Calculated results with some random noise added

{"compound": "4H-SiC", "system": "V(Si) center", "method": "approximate HSE", "remark": "v_Si(+1) can rearrange into a lower defect; v_Si can rearrange into a lower defect; at or just beyond a band edge in HSE06", "(+/0) CTL above the VBM [eV]": 0.2}
{"compound": "wurtzite ZnO", "system": "Zn-vacancy-assisted migration of Zn-site Cu, charge state -2, unpaired electrons: 1", "method": "approximate r²SCAN", "energy barrier for migration within the (0 0 1) plane [eV]": 1.15}
{"compound": "monoclinic HfZrO4", "space_group": "Pc", "system": "La(Hf)–Sc(Hf), an ordered alloy", "method": "approximate HSE", "remark": "the host may rearrange around La_Hf–Sc_Hf(+2); the host may rearrange around La_Hf–Sc_Hf(+1)", "(2+/+) CTL above the VBM [eV]": 0.32}
{"compound": "molybdenite (MoS2)", "space_group": "P63/mmc", "system": "F(S)–H(i)", "method": "approximate HSE", "acceptor ionization energy (0/-) [eV]": 0.76}
{"compound": "Y3Al5O12", "space_group": "Ia-3d", "system": "Cl migration by the vacancy mechanism, garnet, on O's site, paired with a vacancy of O, charge +3", "method": "approximate r²SCAN", "ΔE_m for 3D migration [eV]": 2.38}
{"compound": "zircon-type HfSiO4", "system": "N(O) center", "method": "approximate HSE", "(2+/+) CTL above the VBM [eV]": 1.04}
{"compound": "monoclinic HfO2", "system": "interstitial S (S(i)) diffusion, charge state +2", "method": "approximate r²SCAN", "energy barrier for migration within the (1 0 0) plane [eV]": 1.99}
{"compound": "Al2O3", "space_group": "C2/m", "system": "Cl migration by the vacancy mechanism, θ-phase, on O's site, paired with a vacancy of O, charge +3", "method": "approximate r²SCAN", "migration barrier height along [0 1 0] [eV]": 1.88}
{"compound": "rhombohedral perovskite LaAlO3", "system": "Mg(Al)–Si(Al)", "method": "approximate HSE", "complex binding energy ((Mg(Al)–Si(Al))^+ from Mg(Al)^0 + Si(Al)^+, positive if bound) [eV]": 0.22}
{"compound": "c-In2O3", "system": "N(O) center", "method": "approximate HSE", "(3+/2+) CTL below the CBM [eV]": 1.34}
{"compound": "InGaZnO4", "space_group": "P2/m", "system": "Al on Ga's site next to Li on Zn's site, an ordered alloy", "method": "approximate HSE", "complex binding energy (neutral pair from neutral constituents, positive if bound) [eV]": -0.29}
{"compound": "monoclinic ZrO2", "space_group": "P21/c", "system": "Ta on Zr's site next to interstitial O", "method": "approximate HSE", "remark": "Ta_Zr–O_i(+1) is lower with its parts further apart", "complex binding energy ((Ta(Zr)–O(i))^+ from Ta(Zr)^+ + O(i)^0, positive if bound) [eV]": -0.33}
{"compound": "c-Si", "system": "B(Si)–Cr(i)", "method": "approximate HSE", "complex binding energy (E_F at the VBM, positive if bound) [eV]": 0.48}
{"compound": "2H-AlN", "system": "Ca(Al)–Mg(Al)", "method": "approximate HSE", "complex binding energy (neutral pair from neutral constituents, positive if bound) [eV]": 1.26}
{"compound": "β-Si3N4", "space_group": "P63/m", "system": "C(N)–C(N)", "method": "approximate HSE", "(0/2-) CTL above the VBM [eV]": 3.2}
{"compound": "TaC", "space_group": "Fm-3m", "system": "Mg migration by the vacancy mechanism, rock-salt, on Ta's site, paired with a vacancy of Ta", "method": "approximate r²SCAN", "remark": "The lowest form has the vacancy as far from the guest as the definition allows, so they may repel, and be kept together only by the definition", "ΔE_m for 3D migration [eV]": 5.57}
{"compound": "anatase TiO2", "space_group": "I41/amd", "system": "vacancy of O next to interstitial H", "method": "approximate HSE", "remark": "the atom fills the vacancy", "(3+/+) CTL above the VBM [eV]": 3.41}
{"compound": "zinc-blende SiGe", "system": "V(Si)–F(i), an ordered alloy", "method": "approximate HSE", "remark": "v_Si–F_i(+1) can rearrange into a lower defect; v_Si–F_i(0) can rearrange into a lower defect", "(+/0) CTL above the VBM [eV]": 0.6}
{"compound": "c-BN", "system": "C(B)–S(N)", "method": "approximate HSE", "remark": "C_B–S_N can rearrange into a lower defect", "complex binding energy ((C(B)–S(N))^+ from C(B)^0 + S(N)^+, positive if bound) [eV]": 0.89}
{"compound": "hexagonal GaN", "system": "C(N)–Sc(Ga)", "method": "approximate HSE", "acceptor ionization energy (0/-) [eV]": 0.98}
{"compound": "β-Ga2O3", "space_group": "C2/m", "system": "Zr on Ga's site next to a vacancy of Ga", "method": "approximate HSE", "remark": "Zr_Ga–v_Ga(+2) can rearrange into a lower defect; the host may rearrange around Zr_Ga–v_Ga(+2); the host may rearrange around Zr_Ga–v_Ga(+1); Zr_Ga–v_Ga can rearrange into a lower defect", "(2+/+) CTL above the VBM [eV]": 1.44}
{"compound": "alpha-quartz SiO2", "system": "Zr(Si)–O(i)", "method": "approximate HSE", "complex binding energy (E_F at midgap, positive if bound) [eV]": 0.51}
{"compound": "rutile SnO2", "system": "interstitial Cl (Cl(i)) diffusion, charge state -1", "method": "approximate r²SCAN", "migration barrier height along [0 0 1] [eV]": 0.52}
{"compound": "wurtzite BeO", "space_group": "P63mc", "system": "V(Be)–H(i)", "method": "approximate HSE", "complex binding energy ((V(Be)–H(i))^3- from V(Be)^2- + H(i)^-, positive if bound) [eV]": -0.82}